Approximate values from a learned model for real and hypothetical materials:

Task: estimate the ML-DFT-r2SCAN result for In2GeSe5 [Pc, #7].
Answer: static dielectric constant 10.5